Machine-learning estimates for possibly hypothetical materials (not calculations):

When Al₂₃.₂Mg₁₀.₈La₃.₇Si₃.₇O₅₈.₆ glass is calculated with ML-HSE06 (remark: a learned potential made the glass), the estimated band gap E_g including band-tail states is 5.17 eV. We ran ML-r2SCAN+rVV10 with HSE06 band edges on an Os(0001) coating on KTaO₃(110) and found that its Φ_Bn is 0.00 eV.